Approximate values from a learned model for materials that may not exist (not simulated directly)

[ML-DFT (r2SCAN)] CoMnGe2 (P21): estimated energy band gap = 0.00 eV
[ML-DFT (r2SCAN)] Sn2In8Sr (Immm): estimated energy band gap = 0.00 eV
[ML-DFT (r2SCAN)] VCrInC (P-3m1): estimated energy band gap = 0.00 eV
[ML-DFT (r2SCAN)] Ni2Li10Ra2H17 (C2/m): estimated energy band gap = 0.00 eV
[ML-DFT (r2SCAN)] AlMo2Ti2C3 (P63/mmc): estimated energy band gap = 0.00 eV
[ML-r2SCANh] Y24Cu7CrTe48 (P-1): estimated energy band gap = 0.36 eV
[ML-r2SCAN+U+rVV10] Ag3CrMn2Rb3F12 (I4/mmm): estimated energy band gap = 0.57 eV
[ML-DFT-PBEsol] TiNiNH (P4/mmm): estimated energy band gap = 0.00 eV